# Properties predicted by machine learning for materials that may not exist

ML-r2SCAN gives the B–Rh antisite pair in ScRh$_{2}$B$_{2}$C (space group I4/mmm, #139) (charge: 0) a close anti-site pair energy of 3.7 eV.
ML-HSE06 predicts that Mg$_{4}$Ni$_{2}$TcO$_{8}$ (magnesium nickel technetium oxide) (space group Pmmn, #59) has a predicted bandgap energy of 3.3 eV.
ML-r2SCAN predicts that a (11$\bar{2}$2)-oriented K$_{2}$Ra$_{3}$Nb$_{2}$Re$_{2}$Se$_{13}$ surface (space group P$\bar{6}$m2, #187) has a VBM depth below vacuum of 4.2 eV.
ML-r2SCAN+U predicts that Cs$_{3}$CeU$_{2}$O$_{9}$ (cesium cerium uranium oxide) (space group P3m1, #156) has a formation energy per atom of -3.1 eV atom⁻¹.
ML-r2SCAN+rVV10 gives the Rb-Ba-Ag-Au compound Rb$_{2}$Ba$_{4}$Ag$_{2}$Au$_{21}$ (space group Cm, #8) a G of 19 GPa.
ML-r2SCAN gives HfSiO$_{4}$ covered by Pd$_{3}$Tc, interfacial oxygen 2 nm⁻² (remark: a learned potential made the glass) an unrelaxed work of separation of 1.2 J/m^2.
ML-r2SCAN+rVV10 with HSE06 band edges gives RuSb$_{2}$(010) on TeO$_{2}$(101) a VBM of RuSb$_{2}$ relative to TeO$_{2}$ of 2.0 eV.
ML-r2SCAN predicts that HfO$_{2}$ covered by crystalline RuTc (remark: a learned potential made the glass; this method failed a lab check) has an effective work function of 4.4 eV.
ML-r2SCAN+rVV10 gives non-crystalline 55.6HfO$_{2}$–33.3TiO$_{2}$–11.1La$_{2}$O$_{3}$ (mol%) (remark: a learned potential made the glass) a Young's modulus E of 121 GPa.
ML-r2SCAN predicts that Na2CoH5 (space group P4/mmm) has a m$_{e}$* of 0.8 m_0.
ML-r2SCAN predicts that an isolated Y impurity in Sn (space group I4$_{1}$/amd, #141) has a heat of solution with respect to the pure elemental solute of -1.2 eV.
ML-r2SCAN gives a (11$\bar{2}$0)-oriented La$_{5}$Mn$_{3}$B$_{4}$C$_{6}$ surface (space group P3m1, #156) a surface energy γ of 1.4 J/m^2.
ML-r2SCAN gives a-Mo$_{75}$P$_{14}$Co$_{7}$Si$_{4}$ (remark: a learned potential made the glass) an energy of formation of 0.0 eV atom⁻¹.
ML-HSE06 predicts that C$_{8}$H$_{9}$N$_{5}$O$_{2}$S (space group P$\bar{1}$, #2) has a predicted bandgap energy of 3.7 eV.
an ML model of a learned potential gives non-crystalline Si$_{47}$S$_{53}$ a density of 1.9 g/cc.
ML-r2SCAN+rVV10 predicts that Se(10$\bar{1}$0) on YOF(0001) (remark: this method failed a lab check) has an interfacial work of separation of 0.3 J/m^2.